Estimated by a model fitted to DFT

rhombohedral LaAlO3 (space group R-3c), complex of substitutional Na on the La sublattice and substitutional W on the Al sublattice; estimated HSE06; binding energy for Na_La(-2) + W_Al(+1) → Na_La–W_Al(-1): 0.49 eV
monoclinic HfO2, B on Hf's site next to interstitial Mn; ML-estimated HSE06; fixed-charge binding energy (q = +1): 2.43 eV
quartz-type GeO2, H interstitial beside Mg replacing a Ge atom; surrogate HSE06 (remark: shallow levels aren't counted); +1/0 level relative to the VBM: 1.85 eV
zincite (ZnO), first-neighbour pair formed by Hf occupying one Zn site and the C_i defect; surrogate HSE06 (remark: shallow levels aren't counted); transition level for +4/+3 relative to the VBM: 0.18 eV
SiGe, ordered as zinc blende (the real alloy is random), Ca on Ge's site next to a vacancy of Ge; surrogate HSE06 (remark: shallow levels aren't counted); -1/-2 charge-state transition energy above the VBM: 0.76 eV
zinc-blende ZnTe, Ta interstitial carrying total charge +2; ML-predicted r2SCAN; migration barrier: 1.49 eV
fluorite CeO2, Mn_Ce-P_Ce pair; estimated HSE06 (remark: shallow levels aren't counted); ε(+4/+3) referenced to the valence band edge: 0.43 eV
HfZrO4 (space group Pc), nearest-neighbour configuration of one S atom in place of a host O atom and substitutional Sc on the Zr site, an ordered alloy; surrogate HSE06; binding energy (positive if they attract) (between neutral defects): 1.31 eV
diamond-cubic Ge (space group Fd-3m), B on Ge's site next to interstitial vanadium (V, which isn't a vacancy); surrogate HSE06 hybrid DFT; pair binding energy (B<sub>Ge</sub><sup>-</sup> + vanadium<sub>i</sub><sup>2+</sup> -> (B<sub>Ge</sub>-vanadium<sub>i</sub>)<sup>+</sup>, energy cost of separating the pair): 0.67 eV
zinc-blende GaSb, La(i) in the +3 charge state; ML-r2SCAN; migration enthalpy: 1.33 eV
4H-SiC (space group P63mc), interstitial manganese beside a fluorine interstitial; surrogate HSE06; binding energy (attraction positive) for F_i(-1) + Mn_i(+1) → F_i–Mn_i(0): 1.15 eV
α-Al2O3, Sn_Al substitution paired with a V_O vacancy; ML-HSE06; pair binding energy at total charge -1: 1.88 eV